A machine-learned model estimated all of the following values to approximate the stated functional; they are not calculations or measurements. Some random noise has been added.

Using estimated HSE06, we find that the defect binding energy (pair and separate parts all uncharged, positive means bound) for a defect pair in anatase TiO2 with the C-on-O substitution next to an interstitial W atom is 4.37 eV.
Note that the estimated HSE06 binding energy (drop in energy from two distant neutral defects to one neutral pair) for the V_In defect adjacent to P occupying one In site in bixbyite In2O3 is 3.5 eV.
When a vacancy with two Se and two Bi on neighbouring lattice sites in Ge (Fd-3m) is treated with estimated HSE06, the total binding energy (fully separated minus clustered, neutral charge states throughout) is about 7.7 eV.
In this work, the relaxed work of separation for the Bi(0001)/Pd2Si(0001) (Fe2P structure) boundary decorated with F at a dose of 5.5e14 cm^-2 (remark: not checked against measurements) at the estimated r2SCAN level is 0.4 J/m2.
As for the Bi-on-As substitution immediately neighbouring P on the As sublattice in zinc-blende AlAs (remark: all defects neutral), the defect-defect binding energy with estimated HSE06 comes out at about 0.58 eV.
The estimated r2SCAN separation energy per unit area (after relaxation, impurity kept on the side that minimizes the energy) for Au(111) on Nb-ended NbB2(0001) (aluminium diboride structure) with F at a coverage of 0.62 ML trapped beneath the film (remark: not checked against measurements) is about 0.6 J/m2.
Within estimated HSE06, the defect-pair binding energy (all species neutral, positive for attraction) for Ca on a host lattice site and substitutional Na on the Si site on neighbouring sites in Si (Fd-3m) comes to 2.69 eV.
Checked the estimated r2SCAN+rVV10 work of separation (relaxed separated slabs minus the joined interface, per unit area, with the impurity on its preferred side) for the interface between Ni(111) and rhombohedral trifluoride-type AlF3(11-20) containing S at a dose of 1.0e15 cm^-2 (remark: this method failed a lab check: a work of adhesion's change between two substrates) and got about 0.2 J/m².
For reference, the estimated r2SCAN work of separation for the Os(0001)/Ta2C(01-12) (anti-CdI2 structure) stack with 5.5 H atoms per square nanometre between the layers (remark: not checked against measurements) is 2.92 J/m2.
Note that the estimated r2SCAN segregation energy per atom (most stable interface position minus a position inside the semiconductor) for an interstitial Cr atom sitting between the PdSi (MnP type) film and the Si(110) surface (remark: an idealized interface) is -1.1 eV.
Note that the estimated HSE06 overall cluster binding energy (all species neutral, positive when more stable than the fully separated parts) for a vacancy with one In and two Bi on neighbouring lattice sites in germanium is about 4.3 eV.
Q: What is the estimated r2SCAN segregation energy (dopant energy at the best interface site minus that inside the semiconductor) for the P-on-Si substitution at the Rh2Sb (relaxed from COD 7222905)/Si(001) interface (remark: an idealized interface)? A: about -0.9 eV.
At the estimated r2SCAN level, the bulk-to-interface segregation energy for substitutional Te at the Si(001) face beneath a layer of YB2 (remark: an idealized interface) is -2.0 eV.
If you need the total complex binding energy (summed formation energies of the neutral constituents minus that of the neutral cluster) for a cluster of two Se and two Sb substituted next to a vacancy in Si, estimated HSE06 gives 8.1 eV.
In this work, the interfacial work of separation for Cr(110) on NbN(001) (rock salt structure) with an amount of S equivalent to 0.10 ML trapped beneath the film (remark: not checked against measurements) at the estimated r2SCAN level is about 1.90 J/m².
